# Output of a DFT surrogate for real and hypothetical materials (not calculations)

When P4/mmm BaNb7O9(001) on F-43m GaAs(100), fit 2 is calculated with ML-r²SCAN+rVV10 (remark: this method failed a lab check), the interface separation energy is 1.01 J/m2.